{"compound": "Pt3Sn(111)/Y2SiO5(−111) stack", "method": "ML-r²SCAN+rVV10", "remark": "this method failed a lab check", "ideal work of separation (W_sep) [J/m²]": 1.14}
{"compound": "Au(111)/ThO2(110) stack", "method": "ML-r²SCAN+rVV10", "remark": "this method failed a lab check", "ideal work of separation (W_sep) [J/m²]": 0.81}
{"compound": "Mo(110)/MoO2(100) stack", "method": "ML-r²SCAN+rVV10", "remark": "this method failed a lab check", "ideal work of separation (W_sep) [J/m²]": 2.76}
{"compound": "Zn(0001)/C54-structured TiSi2(001) stack", "method": "ML-r²SCAN+rVV10", "remark": "this method failed a lab check", "ideal work of separation (W_sep) [J/m²]": 1.86}
{"compound": "CoAl(110) on B-ended ReB2(0001) (rhenium diboride structure)", "method": "ML-r²SCAN+rVV10", "remark": "this method failed a lab check", "ideal work of separation (W_sep) [J/m²]": 3.34}
{"compound": "CuPd(110)/Al-terminated Ta2AlC(0001) stack", "method": "ML-r²SCAN+rVV10", "remark": "this method failed a lab check", "ideal work of separation (W_sep) [J/m²]": 4.13}
{"compound": "Os(0001)/BeAl2O4(101) stack", "method": "ML-r²SCAN+rVV10", "remark": "this method failed a lab check", "ideal work of separation (W_sep) [J/m²]": 1.43}
{"compound": "Bi(0001) on MgF2(100) (rutile structure)", "method": "ML-r²SCAN+rVV10", "remark": "this method failed a lab check", "ideal work of separation (W_sep) [J/m²]": 0.19}
{"compound": "Pt(111)/Ti2N(101) stack", "method": "ML-r²SCAN+rVV10", "remark": "this method failed a lab check", "ideal work of separation (W_sep) [J/m²]": 4.48}
{"compound": "Cu(111)/ZnAl2O4(001) stack", "method": "ML-r²SCAN+rVV10", "remark": "this method failed a lab check", "ideal work of separation (W_sep) [J/m²]": 0.87}
{"compound": "CuZn(110)/α-cristobalite-structured SiO2(001) stack", "method": "ML-r²SCAN+rVV10", "remark": "this method failed a lab check", "ideal work of separation (W_sep) [J/m²]": 1.56}
{"compound": "AgMg(110)/Zr-terminated ZrB2(0001) stack", "method": "ML-r²SCAN+rVV10", "remark": "this method failed a lab check", "ideal work of separation (W_sep) [J/m²]": 2.94}
{"compound": "Zn(0001)/Mo-terminated Mo2B(001) stack", "method": "ML-r²SCAN+rVV10", "remark": "this method failed a lab check", "ideal work of separation (W_sep) [J/m²]": 3.33}
{"compound": "Au(111) on TaSi2(0001) (C40 structure)", "method": "ML-r²SCAN+rVV10", "remark": "this method failed a lab check", "ideal work of separation (W_sep) [J/m²]": 2.83}
{"compound": "Rh(001) on YAlO3(001) (orthorhombic perovskite structure)", "method": "ML-r²SCAN+rVV10", "remark": "this method failed a lab check", "ideal work of separation (W_sep) [J/m²]": 1.85}
{"compound": "TiN(001)/Ca-terminated CaZrO3(010) stack", "method": "ML-r²SCAN+rVV10", "remark": "this method failed a lab check", "ideal work of separation (W_sep) [J/m²]": 1.12}
{"compound": "Zn(0001) on Sr2TiO4(001) (K2NiF4 structure)", "method": "ML-r²SCAN+rVV10", "remark": "this method failed a lab check", "ideal work of separation (W_sep) [J/m²]": 0.84}
{"compound": "Ni(001)/NbSi2(11−21) stack", "method": "ML-r²SCAN+rVV10", "remark": "this method failed a lab check", "ideal work of separation (W_sep) [J/m²]": 4.55}
{"compound": "Ta(110)/W2C(101) stack", "method": "ML-r²SCAN+rVV10", "remark": "this method failed a lab check", "ideal work of separation (W_sep) [J/m²]": 5.05}
{"compound": "Rh(001)/TiB(210) stack", "method": "ML-r²SCAN+rVV10", "remark": "this method failed a lab check", "ideal work of separation (W_sep) [J/m²]": 5.47}
{"compound": "V(110)/Pd-terminated PdCoO2(0001) stack", "method": "ML-r²SCAN+rVV10", "remark": "this method failed a lab check", "ideal work of separation (W_sep) [J/m²]": 6.11}
{"compound": "Ca(111)/BaO(001) stack", "method": "ML-r²SCAN+rVV10", "remark": "this method failed a lab check", "ideal work of separation (W_sep) [J/m²]": 0.68}
{"compound": "Cr(110)/B-terminated ZrB2(0001) stack", "method": "ML-r²SCAN+rVV10", "remark": "this method failed a lab check", "ideal work of separation (W_sep) [J/m²]": 5.83}
{"compound": "Pt(001) on HfC(001) (rock salt structure)", "method": "ML-r²SCAN+rVV10", "remark": "this method failed a lab check", "ideal work of separation (W_sep) [J/m²]": 3.70}